Estimated by a model fitted to DFT

According to ML-estimated HSE06, a pair made of an Ag substitutional on Zr and an Y substitutional on Zr in m-ZrO₂ has an E_bind (neutral defects, positive = bound) of 0.9 eV. According to ML-HSE06, Sn on Ga's site next to interstitial Na in beta-Ga2O3 (space group C2/m) (remark: shallow levels aren't counted) has a trap level Et − Ev (2+/0) of 4.13 eV. According to surrogate r2SCAN, diffusion of O-site Te via O vacancies in monoclinic Al₂O₃ (space group C2/m) (θ-phase, neutral) has a migration barrier of 4.09 eV. At the ML-HSE06 level, a pair made of a C substitutional on In and a Se substitutional on O in bixbyite In₂O₃ shows an E_bind ((C_In-Se_O)⁺ formed from C_In⁺ + Se_O⁰, positive = bound) of 1.54 eV. According to ML-HSE06, a pair made of an Ag substitutional on Hf and an Y substitutional on Zr in monoclinic ordered Hf₀.₅Zr₀.₅O₂ (space group Pc) (long-range-ordered alloy) has an E_bind ((Ag_Hf-Y_Zr)⁻ formed from Ag_Hf⁰ + Y_Zr⁻, positive = bound) of 0.51 eV. At the ML-estimated HSE06 level, a pair made of a Be substitutional on Hf and a Ca substitutional on Hf in monoclinic HfO₂ (space group P2₁/c) (remark: shallow levels aren't counted) shows a trap level Et − Ev (−/2−) of 1.41 eV. According to surrogate HSE06, a pair made of a Sb substitutional on Ga and an In vacancy defect in monoclinic ZnGaInO₄ (space group P2/m) (long-range-ordered alloy) has an E_bind ((Sb_Ga-Vac_In)⁻ formed from Sb_Ga²⁺ + Vac_In³⁻, positive = bound) of 1.94 eV. According to surrogate r2SCAN, diffusion of interstitial Ta in ZnTe (+3 charge state) has a migration barrier of 1.45 eV. At the ML-estimated HSE06 level, a pair made of Cu at an interstitial site and H at an interstitial site in 2H-WS₂ shows an E_bind ((Cuᵢ-Hᵢ)²⁺ formed from Cuᵢ⁺ + Hᵢ⁺, positive = bound) of -0.27 eV. According to ML-HSE06, a pair made of a Li substitutional on Si and H at an interstitial site in low quartz (SiO₂) (remark: shallow levels aren't counted) has a trap depth Ec − Et (2+/+) of 7.54 eV. According to ML-estimated r2SCAN, diffusion of interstitial Ta in CdTe (+3 charge state) has a migration barrier of 1.09 eV. According to ML-predicted HSE06, a pair made of a Sb substitutional on Ga and H at an interstitial site in GaAs has an E_bind (neutral defects, positive = bound) of 2.03 eV. At the ML-estimated HSE06 level, diffusion of interstitial Fe in cubic C (space group Fd3̄m) (diamond-cubic, neutral) shows a migration barrier of 1.23 eV. At the ML-estimated HSE06 level, a pair made of substitutional H and Fe at an interstitial site in Ge shows an E_bind ((H_Ge-Feᵢ)⁻ formed from H_Ge³⁻ + Feᵢ⁺ + h⁺, positive = bound) of 1.48 eV. At the ML-predicted HSE06 level, Nb on Ga's site next to interstitial Ga in wurtzite GaN (space group P63mc) (remark: shallow levels aren't counted) shows a trap level Et − Ev (5+/3+) of 0.75 eV. According to surrogate HSE06, As on Sc's site next to Se on O's site in cubic Sc2O3 (space group Ia-3) has an E_bind ((As_Sc-Se_O)⁶⁺ formed from As_Sc²⁺ + Se_O⁴⁺, positive = bound) of -0.94 eV. At the estimated HSE06 level, a pair made of a Ga substitutional on Cu and a Mg substitutional on Cu in cubic Cu₂O (space group Pn3̄m) shows an E_bind ((Ga_Cu-Mg_Cu)⁺ formed from Ga_Cu⁰ + Mg_Cu⁺, positive = bound) of 0.31 eV. According to ML-predicted HSE06, Y on Sn's site next to interstitial Ni in rutile SnO2 (space group P42/mnm) (remark: shallow levels aren't counted) has a trap level Et − Ev (+/0) of 2.42 eV. At the ML-predicted HSE06 level, Ni migration by the interstitial mechanism in MoS2 (space group P63/mmc) (bulk 2H, charge +1) shows a migration barrier of 0.7 eV. According to surrogate r2SCAN, diffusion of interstitial Nb in tetragonal ZrSiO₄ (space group I4₁/amd) (zircon-type, +2 charge state) has a migration barrier of 0.58 eV. According to ML-estimated HSE06, La on Al's site next to Li on Al's site in wurtzite AlN (space group P63mc) has an E_bind ((La_Al-Li_Al)⁻ formed from La_Al⁰ + Li_Al⁻, positive = bound) of 0.54 eV. At the ML-HSE06 level, Al on W's site next to La on W's site in 2H-WSe2 (space group P63/mmc) (remark: shallow levels aren't counted) shows a trap depth Ec − Et (0/−) of 1.04 eV. According to ML-r2SCAN, diffusion of interstitial Au in rhombohedral AlLaO₃ (space group R3̄c) (rhombohedral, -1 charge state) has a migration barrier of 1.25 eV. According to ML-predicted r2SCAN, diffusion of interstitial Ag in trigonal GeO₂ (space group P3₁21) (α-quartz, +2 charge state) has a migration barrier of 0.23 eV.